# Properties predicted by machine learning

Q: What does ML-r²SCAN+rVV10 give for Na(110) on GeO2(101) (rutile structure) (remark: this method failed a lab check)?
A: The equilibrium wetting angle θ_eq is 0 degrees.

Q: What does ML-r²SCAN+rVV10 give for Pt3Sn(111) bonded to La2SiO5(100) (remark: this method failed a lab check)?
A: The equilibrium wetting angle θ_eq is 111 degrees.

Task: estimate the ML-r²SCAN+rVV10 result for Li(110) bonded to polar orthorhombic hafnia-type ZrO2(100) (remark: this method failed a lab check).
Answer: equilibrium wetting angle θ_eq 0 degrees

Task: estimate the ML-r²SCAN+rVV10 result for CoAl(110) bonded to B-terminated ScB2(11−21) (remark: this method failed a lab check).
Answer: equilibrium wetting angle θ_eq 59 degrees